These calculated values have been blurred a little, so none is exact

Task: estimate the approximate HSE06 result for one N atom in an interstitial position paired with an extra N atom between lattice sites at nearest-neighbour distance in monoclinic HfO2 (space group P21/c).
Answer: transition level for +4/+2 relative to the VBM 1.08 eV

Q: What does approximate HSE06 give for a complex of gold in place of one silicon atom and a sodium atom at an interstitial site in diamond cubic Si (space group Fd-3m) (remark: at or just beyond a band edge in HSE06)?
A: The (+2/+1) level measured from the valence band maximum is 0.42 eV.

Task: estimate the approximate HSE06 result for C on Al's site next to Ge on Al's site in α-Al2O3.
Answer: +1/0 level relative to the VBM 4.99 eV

Task: estimate the approximate HSE06 result for the first-neighbour pair formed by the Ca_Ga substitutional defect and one F atom in an interstitial position in wurtzite GaN (remark: Ca_Ga–F_i(0) can rearrange into a lower defect; Ca_Ga–F_i can rearrange into a lower defect).
Answer: 0/-1 ionization level above the VBM 1 eV

Q: What does approximate HSE06 give for interstitial N in 4H-SiC (space group P63mc) (remark: N_i can rearrange into a lower defect)?
A: The +2/+1 charge-state transition energy above the VBM is 0.26 eV.

Task: estimate the approximate HSE06 result for nitrogen replacing an oxygen atom beside substitutional carbon on the oxygen sublattice in Hf0.5Zr0.5O2 in hafnia's polar orthorhombic form, with Hf and Zr in alternate (001) planes (remark: a level of C_O–N_O may be missing).
Answer: ε(0/-1) above the valence band maximum 4.03 eV